Estimates from a network trained on simulations for known or invented materials (not calculations).

Q: What does ML-r2SCAN give for a ferroelectric CDP(001) slab (from the bulk band edges)?
A: The ionization potential is 6.7 eV.

Q: What does ML-r2SCAN+rVV10 give for the (11-2) surface of GaSe2 (C2/m) (from the bulk band edges)?
A: The ionization potential is 5.5 eV.

Task: estimate the ML-r2SCAN result for a CdSrK2Sb2(010) slab (Pmc21) (from the bulk band edges).
Answer: ionization potential 2.1 eV

Task: estimate the ML-r2SCAN result for a ReRa2LiO6(331) slab (Fm-3m) (from the bulk band edges).
Answer: ionization potential 5.0 eV